Surrogate-model predictions

When CdSnAs2(110) covered by NaInSe2(10-14) is calculated with ML-estimated r2SCAN+rVV10, the work per unit area to separate the interface into two free surfaces is 0.6 J/m2. When P63/mcm Hf5Ge3(10-10) on P63/mmc Ta2GaC(0001) is calculated with ML-estimated r2SCAN+rVV10, the work per unit area to separate the interface into two free surfaces is 4.5 J/m2. When P63/mmc Be(10-10) on Pm-3m TiTc(111) is calculated with ML-estimated r2SCAN+rVV10, the work per unit area to separate the interface into two free surfaces is 4.8 J/m2. We ran ML-estimated r2SCAN+rVV10 on Ru(10-10) covered by IrGe(001) and found that its work per unit area to separate the interface into two free surfaces is 4.1 J/m2. When MoC(10-10) covered by TaN(10-11) [P-62m] is calculated with ML-estimated r2SCAN+rVV10, the work per unit area to separate the interface into two free surfaces is 3.9 J/m2. We ran ML-estimated r2SCAN+rVV10 on LaRh2(110) covered by Pd(110) and found that its work per unit area to separate the interface into two free surfaces is 4.3 J/m2. When Ge(100) covered by Re(10-11) is calculated with ML-estimated r2SCAN+rVV10 (remark: this method failed a lab check: work of separation), the work per unit area to separate the interface into two free surfaces is 3.3 J/m2. When TbHg(110) covered by SrSn2As2(0001) is calculated with ML-estimated r2SCAN+rVV10, the work per unit area to separate the interface into two free surfaces is 1.2 J/m2. When Mo2N(100) covered by VB(010) is calculated with ML-estimated r2SCAN+rVV10, the work per unit area to separate the interface into two free surfaces is 5 J/m2. When ThRh3(100) covered by MoP(10-11) is calculated with ML-estimated r2SCAN+rVV10, the work per unit area to separate the interface into two free surfaces is 4.5 J/m2. We ran ML-estimated r2SCAN+rVV10 on Fd-3m NdPt2(110) on P4/mmm CoPt(100) and found that its work per unit area to separate the interface into two free surfaces is 4.2 J/m2. We ran ML-estimated r2SCAN+rVV10 on Ti4O5(100) covered by LaSe(100) and found that its work per unit area to separate the interface into two free surfaces is 1.3 J/m2.